Machine-learning estimates, not calculations

According to estimated r2SCAN+rVV10, the LaPd3(100)/SrMg(100) interface has an ideal work of separation of 3.19 J m⁻². According to estimated r2SCAN+rVV10, the NbP(103)/V3Si(110) interface has an ideal work of separation of 4.24 J m⁻². According to estimated r2SCAN+rVV10, P-31c Ti3O(10-11) on Pm-3m K3AuO(110) (remark: this method failed a lab check: work of separation) has an ideal work of separation of 1.96 J m⁻². At the estimated r2SCAN+rVV10 level, the FePt(100)/NiAs(10-10) interface shows an ideal work of separation of 2.87 J m⁻². According to estimated r2SCAN+rVV10, the Hf5Te4(110)/Ni2Ge(100) interface has an ideal work of separation of 2.01 J m⁻². According to estimated r2SCAN+rVV10, the BaMg2As2(10-11)/Mg3Sb2(01-11) interface has an ideal work of separation of 0.58 J m⁻². According to estimated r2SCAN+rVV10, the Fe2B(001)/Sb2Te3(0001) interface (remark: this method failed a lab check: work of separation) has an ideal work of separation of 1.73 J m⁻². According to estimated r2SCAN+rVV10, Fm-3m Au(110) on Pmmn Cu3Al(001) has an ideal work of separation of 3.04 J m⁻². At the estimated r2SCAN+rVV10 level, the NaMgF3(010)/Al6Ge5(10-11) interface shows an ideal work of separation of 0.61 J m⁻². According to estimated r2SCAN+rVV10, the CoGa(111)/Nb3S4(10-10) interface has an ideal work of separation of 2.53 J m⁻². According to estimated r2SCAN+rVV10, the In4Se3(010)/Cu2CdGeSe4(001) interface has an ideal work of separation of 0.33 J m⁻². At the estimated r2SCAN+rVV10 level, the Pt2Si(112)/Li2Te(111) interface (remark: this method failed a lab check: work of separation) shows an ideal work of separation of 0.96 J m⁻². According to estimated r2SCAN+rVV10, the VH2(110)/CuInS2(101) interface (remark: this method failed a lab check: work of separation) has an ideal work of separation of 1.3 J m⁻². According to estimated r2SCAN+rVV10, the CaGa2As2(10-14)/BiOCl(001) interface has an ideal work of separation of 0.44 J m⁻². At the estimated r2SCAN+rVV10 level, the Co2MnGa(110)/BiFeO3(11-20) interface (remark: this method failed a lab check: work of separation) shows an ideal work of separation of 2.14 J m⁻². At the estimated r2SCAN+rVV10 level, P3121 GeO2(10-10) on Cmce BaSiN2(010) shows an ideal work of separation of 1.4 J m⁻². At the estimated r2SCAN+rVV10 level, the Al(111)/ZrTe(10-11) interface shows an ideal work of separation of 2.11 J m⁻². According to estimated r2SCAN+rVV10, the Cr5B3(001)/YB2(11-20) interface has an ideal work of separation of 4.55 J m⁻². At the estimated r2SCAN+rVV10 level, the YH2(111)/Zr3O(0001) interface shows an ideal work of separation of 2.11 J m⁻². According to estimated r2SCAN+rVV10, P6/mmm TiB2(0001) on P63/mmc Ti2GaN(10-11) has an ideal work of separation of 4.64 J m⁻². At the estimated r2SCAN+rVV10 level, the ScPt(110)/CuSbS2(001) interface (remark: this method failed a lab check: work of separation) shows an ideal work of separation of 1.95 J m⁻². According to estimated r2SCAN+rVV10, the CoAl(110)/Ta3AlC2(0001) interface has an ideal work of separation of 4.89 J m⁻². At the estimated r2SCAN+rVV10 level, the LaPt2(110)/K(110) interface shows an ideal work of separation of 0.87 J m⁻². At the estimated r2SCAN+rVV10 level, Ni(111) on C(001) (diamond structure) (remark: this method failed its lab check) shows an ideal work of separation of 3.57 J m⁻². At the estimated r2SCAN+rVV10 level, the LaCu2(10-11)/BaMoO4(101) interface (remark: this method failed a lab check: work of separation) shows an ideal work of separation of 1.01 J m⁻². According to estimated r2SCAN+rVV10, the LaMg2(110)/NiSb2(010) interface has an ideal work of separation of 2.12 J m⁻². According to estimated r2SCAN+rVV10, the TiC(100)/TiAlN2(110) [rock salt (100)] interface has an ideal work of separation of 4.02 J m⁻². According to estimated r2SCAN+rVV10, the orthorhombic perovskite BaTiO3(010)/CaP(10-10) interface has an ideal work of separation of 1.28 J m⁻². According to estimated r2SCAN+rVV10, Cmcm ScSi(111) on F-43m AlSb(110) (remark: this method failed a lab check: work of separation) has an ideal work of separation of 1.23 J m⁻². According to estimated r2SCAN+rVV10, Fm-3m Pt(111) on R-3c LaCuO3(10-14) has an ideal work of separation of 2 J m⁻². At the estimated r2SCAN+rVV10 level, the Zr2Ni(101)/Cs(110) interface shows an ideal work of separation of 0.73 J m⁻². According to estimated r2SCAN+rVV10, the Na(110)/WP2(010) interface has an ideal work of separation of 1.4 J m⁻².